The numbers that follow are not calculations or measurements: all are machine-learned estimates of what the specified method would give. Some random noise has been added.

Going by estimated DFT-HSE06, the binding energy (neutral defects, energy cost of separating the pair) for the (N_i–O_i) defect complex in zinc-blende SiGe (an ordered alloy) should be 1.7 eV.
At the estimated DFT-HSE06 level, the binding energy of the complex for neutral pair from neutral constituents (positive if bound) for a Co interstitial complexed with a Nb interstitial (Co(i)–Nb(i)) in zinc-blende Si0.5Ge0.5 (alloy with ordered site occupancy) is 1.28 eV.
Result for a platinum dopant on a silicon site paired with a silicon-site vacancy in zinc-blende Si₀.₅Ge₀.₅ (F4̄3m, no. 216, ordered alloy structure), estimated DFT-HSE06 level, binding energy (positive if they attract) (between neutral defects): about 2.36 eV.
In estimated DFT-HSE06, the binding energy of the complex (energy cost of separating the pair) for neutral defects associated with the gold-arsenic pair (Au_Ge–As_Si) in zinc-blende Si0.5Ge0.5 (an ordered alloy) is 1.32 eV.
The entry for Br on Ge's site next to Sn on Ge's site in diamond-cubic Ge (Fd-3m) records the estimated DFT-HSE06 binding energy E$_b$ (neutral defects, > 0 is attractive) as about 1.1 eV.
In the case of the bismuth–calcium complex (Bi_Si–Ca_Si) in silicon, the binding energy (positive if they attract) (between neutral defects) from estimated DFT-HSE06 is 2.0 eV.
Checked the estimated DFT-HSE06 pairing energy (positive means attraction) for neutral pair from neutral constituents for the Pd_{i}-S_{i} associate in diamond-cubic germanium and got about 0.84 eV.
The table lists the estimated DFT-HSE06 binding energy (positive if they attract) (between neutral defects) for the (Pd_Si–Ge_Si) defect complex in diamond cubic Si (Fd-3m, cubic) as 0.1 eV.
Note that the estimated DFT-HSE06 complex binding energy for neutral defects (isolated defects minus complex) for the Sc–Co complex (Sc(Si)–Co(i)) in zinc-blende SiGe (alloy in an ordered configuration) is 1.1 eV.
This section concerns an iron–sulfur defect pair (Fe_Ge–S_i) in diamond-cubic germanium, whose binding energy (positive if bound) for neutral defects in estimated DFT-HSE06 is about 1.27 eV.
Note on the vacancy-dopant cluster TeGaV in diamond cubic Si (Fd-3m): cluster binding energy (isolated neutral vacancy and dopants minus the neutral cluster) with estimated DFT-HSE06 is 4.37 eV.
The estimated DFT-HSE06 result for the binding energy (positive if they attract) (between neutral defects) of Cd on Ge's site next to vanadium on Ge's site in diamond-cubic Ge (Fd-3m) is 0.33 eV.
The estimated DFT-HSE06 result for the pair binding energy (neutral pair from neutral constituents, positive = bound) of a complex of a substitutional Br atom and interstitial Mn in diamond cubic silicon is 1.63 eV.
This section concerns the Cu_i defect attached to the S2V cluster in diamond-cubic germanium (remark: all defects neutral), whose stepwise interstitial binding energy in estimated DFT-HSE06 is about 2.7 eV.
Property: association energy for neutral defects (isolated defects minus complex); system: a complex of a F substitutional on Si and a La substitutional on Si in zinc-blende SiGe (F4̄3m, ordered alloy phase); estimated DFT-HSE06 value: 3.1 eV.
